# Predictions of a model fitted to DFT (not first-principles results)

Calculations on a neutral S monovacancy in Ge3Hf4MgS11Sc6 (R-3m, #166) (S-rich) with ML-r2SCAN meta-GGA yield a formation energy of 4.35 eV.
With ML-r²SCAN+rVV10 with HSE06 band edges, we obtain for a PtAs2(100)/rhombohedral Al2O3(01-12) junction a ΔE_v (PtAs2 relative to Al2O3) of 3.44 eV.